These calculated values have been blurred a little, so none is exact

Crystal  Space group  Case  Functional  Remark  Result
wurtzite aluminum nitride  P6_3mc  nearest-neighbor Hf_Al–Zn_Al pair  approximate HSE  -  trap level E_t − E_v (0/-1) 5.61 eV
sapphire (alumina)  -  nearest-neighbor Ca_Al–Ca_Al pair  approximate HSE  the host may rearrange around Ca_Al–Ca_Al(+2); the host may rearrange around Ca_Al–Ca_Al(+1)  trap level E_t − E_v (+2/+1) 0.77 eV
hafnium oxide  Pca2_1  nearest-neighbor Ti_Hf–Zr_Hf pair  approximate HSE  -  trap level E_t − E_v (0/-1) 4.49 eV